Estimates for ideal, clean interfaces

| Compound | Method | Remark | Work of separation [J/m²] |
|---|---|---|---|
| AuSn(0001) (P63/mmc)/Ag2SO4(001) (Fddd) interface | surrogate r2SCAN+rVV10 | this method failed a lab check: work of separation | 0.87 |
| Al2O3(0001) (R-3c)/BaGeF6(11-20) (R-3m) interface | surrogate r2SCAN+rVV10 | - | 0.81 |
| TiAl3(101) (I4/mmm)/Zr3GeO8(101) (I-42m) interface | surrogate r2SCAN+rVV10 | this method failed a lab check: work of separation | 2.33 |
| In(101) (I4/mmm)/Ta2Si(101) (I4/mcm) interface | surrogate r2SCAN+rVV10 | - | 2.37 |
| I4/m Hf5Te4(110) on Cmcm NbB(010) | surrogate r2SCAN+rVV10 | - | 2.36 |
| MoP(10-11) (P-6m2)/TiO(001) (C2/m) interface | surrogate r2SCAN+rVV10 | - | 2.69 |
| Fe(110) (Im-3m)/CuInTe2(001) (I-42d) interface | surrogate r2SCAN+rVV10 | this method failed a lab check: work of separation | 1.88 |
| I4/mmm NbPd3(112) on Fm-3m YB12(110) | surrogate r2SCAN+rVV10 | - | 3.94 |